Values estimated by a neural network.

ML-r2SCAN+rVV10 run on AsBi3 (space group Cm, #8) finished: elastic constant (C33) = 50 GPa
ML-r2SCAN+rVV10 run on BiLa6Ge2S3 (space group C2/m, #12) finished: elastic constant (C33) = 106 GPa
ML-DFT-r2SCAN run on Ca2La3Sb3 (space group P42/nnm) finished: elastic constant (C33) = 101 GPa
ML-DFT-r2SCAN run on ZnRuCa2N (space group Immm, #71) finished: elastic constant (C33) = 233 GPa